Estimated by a model fitted to DFT

According to ML-predicted r2SCAN+rVV10, a cubic Ni3Ge (111)/CsCl-type YbPd (111) junction has a work of separation of 3.05 J/m².
According to ML-predicted r2SCAN+rVV10, a cubic TiC (100)/cubic TiPtGe (110) junction (remark: this method failed a lab check: work of separation) has a work of separation of 2.48 J/m².
According to ML-predicted r2SCAN+rVV10, Fm-3m Ac(110) on I41/amd TiO2(112) (remark: this method failed a lab check: work of separation) has a work of separation of 1.63 J/m².
According to ML-predicted r2SCAN+rVV10, a film of Sc (0001) on C40-structured NbSi2 (0001) (remark: this method has passed no lab check, and failed one on pairs that react) has a work of separation of 3.79 J/m².
According to ML-predicted r2SCAN+rVV10, a hexagonal ScTe (10-10)/rhombohedral RbSmS2 (0001) junction (remark: this method failed a lab check: work of separation) has a work of separation of 0.28 J/m².
According to ML-predicted r2SCAN+rVV10, a cubic LaNi2 (100)/cubic LaSn3 (100) junction has a work of separation of 2.45 J/m².
At the ML-predicted r2SCAN+rVV10 level, a zircon-type GdVO4 (100)/cubic Li2AgSb (110) junction shows a work of separation of 1.28 J/m².
According to ML-predicted r2SCAN+rVV10, Fm-3m NbC(100) on I4/mmm Sr4As2O(001) (remark: this method failed a lab check: work of separation) has a work of separation of 0.75 J/m².
At the ML-predicted r2SCAN+rVV10 level, a monoclinic LaTaO4 (100)/orthorhombic Sb2S3 (100) junction shows a work of separation of 0.44 J/m².
At the ML-predicted r2SCAN+rVV10 level, an orthorhombic NbB (111)/orthorhombic Co2Si (001) junction shows a work of separation of 4.45 J/m².
At the ML-predicted r2SCAN+rVV10 level, a tetragonal Hf2Si (211)/rhombohedral RbLuSe2 (0001) junction (remark: this method failed a lab check: work of separation) shows a work of separation of 0.32 J/m².
At the ML-predicted r2SCAN+rVV10 level, a fcc Au (110)/rhombohedral Ba3As2O8 (0001) junction (remark: this method failed a lab check: work of separation) shows a work of separation of 0.52 J/m².
According to ML-predicted r2SCAN+rVV10, Pnma Co2Si(001) on R-3c FeBO3(10-14) (remark: this method failed a lab check: work of separation) has a work of separation of 1.4 J/m².
At the ML-predicted r2SCAN+rVV10 level, a perovskite KMgH3 (110)/rhombohedral NaTlO2 (10-14) junction shows a work of separation of 0.79 J/m².
According to ML-predicted r2SCAN+rVV10, Im-3m W(100) on Pm-3m YbIn(100) has a work of separation of 3.43 J/m².
At the ML-predicted r2SCAN+rVV10 level, a trigonal SiTe2 (10-10)/rhombohedral NaTmS2 (0001) junction (remark: this method failed a lab check: work of separation) shows a work of separation of 0.42 J/m².